Approximate values from a learned model for materials that may not exist (not simulated directly):

YGe on diamond(111) by ML-r²SCAN with HSE06 band edges (remark: this method failed a lab check) => n-type barrier height 4.10 eV
rhodium monoarsenide in contact with InAlAs2(001) by ML-r²SCAN with HSE06 band edges (remark: this method failed a lab check) => n-type barrier height 0.67 eV
YSn3 in contact with β-Ga2O3(100) by ML-r²SCAN with HSE06 band edges (remark: this method failed a lab check) => n-type barrier height 0.28 eV
TiH2 on 3C-SiC(110) by ML-r²SCAN with HSE06 band edges (remark: this method failed a lab check) => n-type barrier height 0.35 eV
MgAg on SiGe(110) by ML-r²SCAN with HSE06 band edges (remark: this method failed a lab check) => n-type barrier height 0.73 eV
VIr3 on c-BN(001) by ML-r²SCAN with HSE06 band edges (remark: this method failed a lab check) => n-type barrier height 3.56 eV
YIr in contact with β-Ga2O3(100) by ML-r²SCAN with HSE06 band edges (remark: this method failed a lab check) => n-type barrier height 0.10 eV
titanium monoantimonide in contact with germanium(110) by ML-r²SCAN with HSE06 band edges (remark: this method failed a lab check) => n-type barrier height 0.49 eV
yttrium dicarbide in contact with indium phosphide (001) by ML-r²SCAN with HSE06 band edges (remark: this method failed a lab check) => n-type barrier height 0.11 eV
Fe on SiGe(001) by ML-r²SCAN with HSE06 band edges (remark: this method failed a lab check) => n-type barrier height 0.68 eV
HfGe in contact with InAlP2(110) by ML-r²SCAN with HSE06 band edges (remark: this method failed a lab check) => n-type barrier height 0.94 eV
MoIr in contact with In2AsP(001) by ML-r²SCAN with HSE06 band edges (remark: this method failed a lab check) => n-type barrier height 0.02 eV
TiCr2 in contact with indium phosphide (110) by ML-r²SCAN with HSE06 band edges (remark: this method failed a lab check) => n-type barrier height 0.32 eV
HfZn2 in contact with H-terminated diamond(111) by ML-r²SCAN with HSE06 band edges (remark: this method failed a lab check) => n-type barrier height 4.82 eV
vanadium diantimonide in contact with InAlAs2(110) by ML-r²SCAN with HSE06 band edges (remark: this method failed a lab check) => n-type barrier height 0.64 eV
dimolybdenum boride in contact with InGaP2(001) by ML-r²SCAN with HSE06 band edges (remark: this method failed a lab check) => n-type barrier height 0.77 eV